Surrogate-model predictions

We ran ML-predicted DFT-HSE06 on a vacancy of B next to interstitial Li in BN [F-43m] and found that its binding energy E$_b$ (> 0 is attractive) for (Va$_{\mathrm{B}}$-Li$_{\mathrm{i}}$)$^{2-}$ formed from Va$_{\mathrm{B}}^{3-}$ + Li$_{\mathrm{i}}^{+}$ is 5.55 eV.
We ran ML-predicted DFT-r2SCAN on vacancy-assisted diffusion of substitutional arsenic on silicon sites in cobalt silicide CoSi$_2$ [Fm-3m] (fluorite-type) and found that its migration barrier is 2 eV.
We ran surrogate DFT-HSE06 on a vacancy of Si next to interstitial N in α-quartz SiO2 [P3221] and found that its binding energy E$_b$ (> 0 is attractive) for E$_F$ at the CBM is -1.51 eV.
When a zinc substitutional on silicon adjacent to a lanthanum substitutional on zirconium in zircon-type ZrSiO$_4$ is calculated with surrogate DFT-HSE06, the binding energy E$_b$ (> 0 is attractive) for neutral pair from neutral constituents is 0.71 eV.
We ran surrogate DFT-HSE06 on strontium on the titanium site adjacent to a nitrogen substitutional on oxygen in tetragonal SrTiO$_3$ and found that its binding energy E$_b$ (> 0 is attractive) for (N$_{\mathrm{O}}$-Sr$_{\mathrm{Ti}}$)$^{2+}$ formed from N$_{\mathrm{O}}^{4+}$ + Sr$_{\mathrm{Ti}}^{2-}$ is 0.94 eV.
When a nickel-vacancy complex in cubic diamond (C) is calculated with ML-estimated DFT-HSE06 (remark: shallow levels aren't counted), the (−/2−) thermodynamic transition level above the valence band edge is 3.71 eV.
When interstitial copper adjacent to interstitial chromium in 4H-SiC is calculated with ML-DFT-HSE06, the binding energy E$_b$ (> 0 is attractive) for E$_F$ at midgap is 0.06 eV.
We ran ML-estimated DFT-r2SCAN on Zr migration by the vacancy mechanism in Pt [Fm-3m] (fcc, on Pt's site, paired with a vacancy of Pt) and found that its migration barrier is 1.42 eV.
When a hafnium self-interstitial adjacent to interstitial cobalt in baddeleyite-type HfO$_2$ is calculated with surrogate DFT-HSE06, the binding energy E$_b$ (> 0 is attractive) for (Co$_{\mathrm{i}}$-Hf$_{\mathrm{i}}$)$^{3+}$ formed from Co$_{\mathrm{i}}^{+}$ + Hf$_{\mathrm{i}}^{2+}$ is 0.2 eV.
When vacancy-assisted diffusion of substitutional titanium on zirconium sites in zirconium oxide ZrO$_2$ [P4$_2$/nmc] (tetragonal, q = -4) is calculated with surrogate DFT-r2SCAN, the migration barrier is 2.98 eV.
We ran ML-DFT-r2SCAN on diffusion of interstitial sodium in yttrium oxide Y$_2$O$_3$ [Ia-3] (bixbyite, q = +1) and found that its migration barrier is 1.35 eV.
When a zirconium substitutional on lanthanum adjacent to a lithium substitutional on lanthanum in hexagonal La$_2$O$_3$ [P-3m1] is calculated with surrogate DFT-HSE06, the binding energy E$_b$ (> 0 is attractive) for E$_F$ at midgap is 0.54 eV.